Machine-learning estimates, not calculations

Crystal, Case, Theory, Fixed-charge binding energy for Ga_Si(-1) + Sr_Si(0) → Ga_Si–Sr_Si(-1) [eV]
α-quartz SiO2, Ga_Si-Sr_Si complex, ML-estimated HSE06, 1.08